Machine-learning estimates.

1. MnFeSn₄Pd₁₄ (P4/mmm): ML-r²SCAN formation energy per atom -0.45 eV/atom
2. amorphous lanthanum lutetium silicon oxide (La₀.₄₄Lu₀.₄₃Si₀.₁₃O₁.₅₆₅): ML-r2SCAN with HSE06's shift (remark: a learned potential made the glass; this method failed a lab check) estimated Tauc-plot optical bandgap 5.30 eV
3. crystalline Ta₃Zn gate electrode on ZrO₂, with 4.5 interfacial O atoms per nm²: ML-r²SCAN (remark: a learned potential made the glass) work of separation W_sep without relaxation 3.52 J/m²
4. Ti₅Sn₃ on top of GaSb(100): ML-r²SCAN specific interface energy γi 0.30 J/m²
5. TlNpBr₆ (R-3): ML-r2SCAN+rVV10 effective mass of holes 2.46 m0
6. amorphous Si45Te36S19: ML-r2SCAN+rVV10 (remark: a learned potential made the glass) energy of formation from the elements -0.11 eV/atom
7. ordered CoSb₀.₇₅As₀.₂₅ (P-43m), single As ↔ Sb site swap, charge: 0: ML-r2SCAN+rVV10 site-exchange energy for two neighboring atoms 0.05 eV
8. YGa₃N₄ (Cm), Ga on the N site (GaN): ML-DD-RSH-CAM (remark: further charges may be stable) (+/0) level relative to the valence band maximum 1.97 eV